ML estimates for real and hypothetical materials (not calculations)

With ML-DFT (r2SCAN), we obtain for ZrIr5P (P4/mmm) a shear modulus of 144 GPa.

With ML-r2SCAN+U, we obtain for Y2CuMnO5 (P1, triclinic) a shear modulus of 53 GPa.

Calculations on Sn3Sb2As (I4/mmm, tetragonal) with ML-r2SCAN+rVV10 yield a shear modulus of 35 GPa.

With ML-r2SCAN+rVV10, we obtain for TlCuZrSe3 (Cmcm) a shear modulus of 25 GPa.

With ML-DFT (r2SCAN), we obtain for YTiNb2S6 (P6_322, hexagonal) a shear modulus of 53 GPa.

Calculations on BaSrGe6 (Fm-3m, cubic) with ML-r2SCAN+rVV10 yield a shear modulus of 32 GPa.

Calculations on ZrTa3N6 (P1, triclinic) with ML-DFT (r2SCAN) yield a shear modulus of 145 GPa.

With ML-r2SCAN+rVV10, we obtain for Rb2U2Te3IrPd3Pt (P4mm) a shear modulus of 22 GPa.

Calculations on HfTi3Ga16C16 (P4/m, tetragonal) with ML-DFT-PBEsol yield a shear modulus of 104 GPa.

With ML-r2SCAN+rVV10, we obtain for MnGe11P15 (P3m1) a shear modulus of 31 GPa.

With ML-DFT (r2SCAN), we obtain for SrPd6GeAs3 (P-6m2, hexagonal) a shear modulus of 33 GPa.

With ML-DFT (r2SCAN), we obtain for GdY17FeGa5O36 (Cm, monoclinic) a shear modulus of 65 GPa.